Output of a DFT surrogate (not first-principles results)

We ran ML-r2SCAN+rVV10 on an Au(001) coating on TiSi2(010) (C49 structure) (remark: this method failed a lab check) and found that its work of separation (WoS) is 2.76 J m-2.